# Output of a DFT surrogate for materials that may not exist (not first-principles results)

[ML-HSE] MnCr₂AsO₈ in Cmmm: estimated band gap = 0.0 eV
[ML-HSE] Mn₆Ti₈O₂₅ in Pm3̄m: estimated band gap = 2.9 eV
[ML-HSE] ZnCr₂CoO₆ in P1: estimated band gap = 1.6 eV
[ML-HSE] Ca₈Bi₅Te in I4̄: estimated band gap = 0.0 eV